Output of a DFT surrogate for real and hypothetical materials:

Formula, Symmetry, Theory, Result
amorphous S oxynitride with 36% N, -, an ML model of a learned potential, mass density (ρ) 3.1 g/cm^3
Ca₃HgMo₄O₁₆, P4̄, ML-HSE06, predicted E_g 3.7 eV